Surrogate-model predictions

{"formula": "monoclinic hafnium oxide", "sg": "P2₁/c", "case": "defect pair of boron replacing hafnium and tantalum replacing hafnium", "xc": "ML-HSE06", "pairing energy (> 0 is attractive) for B_Hf¹⁻ + Ta_Hf⁰ ⇌ (B_Hf–Ta_Hf)¹⁻ [eV]": 0.32}
{"formula": "HfZrO4", "sg": "Pc", "case": "Al on Hf's site next to Zn on Zr's site, an ordered alloy", "xc": "ML-HSE06", "remark": "shallow levels aren't counted", "(5-/3-) CTL above the VBM [eV]": 5.54}